Neural-network predictions.

1. intermetallic HfMgIr2Ga4 [Amm2]: ML-r²SCAN imaginary part of the dielectric function at 633 nm 18.4
2. tantalum molybdenum sulfide (TaMoS3) [P21/m]: ML-r²SCAN imaginary part of the dielectric function at 633 nm 8.8
3. intermetallic Sr2PdMg3 [Fmmm]: ML-r²SCAN imaginary part of the dielectric function at 633 nm 6.7
4. intermetallic LaMg11Cd [P2]: ML-r²SCAN imaginary part of the dielectric function at 633 nm 18.4